Ga30Pt14Sr9 in P4_2/mnm, No. 136
functional: ML-r2SCAN
plasma frequency: 2.88 eV